Surrogate-model predictions

estimated HSE06 gives the nearest-neighbour configuration of the La vacancy and the La-on-O substitution in hexagonal La2O3 (P-3m1) (remark: shallow levels aren't counted) an energy of the +5/+4 transition below the conduction band bottom of 4.88 eV.
ML-HSE06 gives Mn on In's site next to interstitial F in bixbyite In2O3 a binding energy, neutral complex from neutral partners of 1.09 eV.
ML-estimated HSE06 gives the La_Hf-Na_i complex in HfSiO4 (I41/amd) a fixed-charge binding energy for La_Hf(-1) + Na_i(+1) → La_Hf–Na_i(0) of 0.5 eV.
ML-HSE06 predicts that Ga on Zr's site next to Ge on Zr's site in HfZrO4 (Pc) (an ordered alloy) (remark: shallow levels aren't counted) has a E(0/-1) − E_VBM of 0.98 eV.
estimated HSE06 predicts that a complex of manganese substituting for gallium and a P_As substitution in zinc-blende GaAs (F-43m) has a complex binding energy for total charge -1 of 0.17 eV.
ML-estimated HSE06 predicts that Sr on Ga's site next to interstitial O in β-Ga2O3 (remark: shallow levels aren't counted) has a ε(0/-1) above the valence band maximum of 2 eV.
ML-predicted HSE06 gives F on O's site next to Hf on Sn's site in rutile SnO2 a complex binding energy with E_F at mid-gap of 0.15 eV.
ML-predicted r2SCAN predicts that migration of interstitial Bi in Al2O3 (R-3c) (corundum, charge +1) has a migration barrier of 1.97 eV.
ML-r2SCAN gives the W_In–V_In complex carrying total charge -2 in InP (F-43m) (zinc-blende) a hopping barrier for long-range diffusion of 2.21 eV.
ML-HSE06 gives a hydrogen atom at an interstitial site beside an extra, interstitial carbon atom in monoclinic HfO2 (remark: shallow levels aren't counted) a transition level above valence band (+3/+1) of 2.67 eV.
ML-predicted HSE06 gives an extra, interstitial Cu atom beside a Si atom occupying a Ge site in tetragonal GeO2 (remark: shallow levels aren't counted) a +2/+1 level relative to the VBM of 1.85 eV.
estimated HSE06 gives S on the O sublattice and F at a site normally held by O side by side in tetragonal SrTiO3 an energy released by the reaction F_O(+1) + S_O(+4) → F_O–S_O(+5) of -0.05 eV.
surrogate r2SCAN gives vacancy-assisted Ni on Zn sites (with V_Zn) in the -1 charge state in zinc-blende ZnS a migration barrier of 1.29 eV.
ML-predicted HSE06 gives a complex of carbon on the silicon site and cadmium in place of one silicon atom in α-quartz SiO2 a defect-pair binding energy for C_Si(0) + Cd_Si(-2) → C_Si–Cd_Si(-2) of 0.89 eV.
estimated HSE06 predicts that a single O vacancy paired with N at an interstitial site at nearest-neighbour distance in wurtzite ZnO (P63mc) (remark: shallow levels aren't counted) has an energy of the +2/+1 transition above the valence band top of 0.27 eV.
ML-estimated HSE06 predicts that the P_O-Ta_Zr complex in baddeleyite (ZrO2) (remark: shallow levels aren't counted) has a ε(0/-1) above the valence band maximum of 4.76 eV.
ML-estimated HSE06 predicts that an extra, interstitial H atom beside Mg on the Ca site in fluorite CaF2 has a binding energy (positive if they attract) (Fermi level at the conduction band's bottom) of 0.18 eV.
ML-estimated HSE06 predicts that a complex of the Sn-on-C substitution and Si at a site normally held by C at nearest-neighbour separation in 4H-SiC has an association energy for Si_C(+1) + Sn_C(+1) → Si_C–Sn_C(+2) of 0.88 eV.
ML-HSE06 gives P substituting for N in the first coordination shell of substitutional P on the Ga site in wurtzite GaN a E_B (neutral) of 1.04 eV.
surrogate HSE06 predicts that F on S's site next to F on S's site in bulk 2H-WS2 has a binding energy of the neutral pair of 0.83 eV.
ML-estimated r2SCAN gives the interstitial C atom in charge state 0 in Sc2O3 (Ia-3) (bixbyite) a rate-limiting migration barrier of 2.13 eV.
ML-predicted HSE06 predicts that B occupying one La site with Be occupying one Al site as its nearest neighbour in rhombohedral LaAlO3 has a binding energy for B_La(+1) + Be_Al(+1) → B_La–Be_Al(+2) of 0.93 eV.
ML-HSE06 gives S on Si's site next to interstitial Li in zinc-blende SiGe (F-43m) (an ordered alloy) a binding energy (positive if they attract) (S_Si(0) + Li_i(+1) + 2 e⁻ → S_Si–Li_i(-1)) of 0.63 eV.
surrogate r2SCAN gives interstitial Fe atoms carrying total charge +2 in silicon a migration enthalpy of 0.75 eV.